Learned estimates of DFT results for real and hypothetical materials (not first-principles results)

Task: estimate the ML-r²SCAN+rVV10 result for CsCeSiS4 in P2_1, #4 (remark: without LO-TO splitting).
Answer: maximum zone-center phonon frequency (no LO-TO splitting) 569 cm-1

Task: estimate the ML-DFT-r2SCAN result for Hf4SiN5 in I4/mmm, #139 (remark: without LO-TO splitting).
Answer: maximum zone-center phonon frequency (no LO-TO splitting) 623 cm-1

Task: estimate the ML-DFT-r2SCAN result for SrCaHfTiO6 in P1, #1 (remark: without LO-TO splitting).
Answer: maximum zone-center phonon frequency (no LO-TO splitting) 826 cm-1

Q: What does ML-r²SCAN+rVV10 give for Si5Ge9Bi6Te30 in Pbcm, #57 (remark: without LO-TO splitting)?
A: The maximum zone-center phonon frequency (no LO-TO splitting) is 418 cm-1.

Q: What does ML-r²SCAN+U give for Ba2ErMoO6 in P2_1/c, #14 (remark: without LO-TO splitting)?
A: The maximum zone-center phonon frequency (no LO-TO splitting) is 800 cm-1.

Q: What does ML-r²SCANh give for ScTi3CoO9 in Cmc2_1, #36 (remark: without LO-TO splitting)?
A: The maximum zone-center phonon frequency (no LO-TO splitting) is 810 cm-1.

Q: What does ML-r²SCAN+U give for Ag2NiZrO4 in P2/m, #10 (remark: without LO-TO splitting)?
A: The maximum zone-center phonon frequency (no LO-TO splitting) is 663 cm-1.

Q: What does ML-DFT-r2SCAN give for BiGa3O6 in Pna2_1, #33 (remark: without LO-TO splitting)?
A: The maximum zone-center phonon frequency (no LO-TO splitting) is 791 cm-1.

Task: estimate the ML-r²SCAN+U result for Ag2FeF5 in Immm, #71 (remark: without LO-TO splitting).
Answer: maximum zone-center phonon frequency (no LO-TO splitting) 518 cm-1

Q: What does ML-r²SCAN+U give for Li2CaMn3Ga2F16 in C2/m (remark: without LO-TO splitting)?
A: The maximum zone-center phonon frequency (no LO-TO splitting) is 580 cm-1.

Task: estimate the ML-DFT-r2SCAN result for CaAuSc in Pnma (remark: without LO-TO splitting).
Answer: maximum zone-center phonon frequency (no LO-TO splitting) 224 cm-1

Q: What does ML-DFT-r2SCAN give for Rh5CuGa4 in P-6, #174 (remark: without LO-TO splitting)?
A: The maximum zone-center phonon frequency (no LO-TO splitting) is 255 cm-1.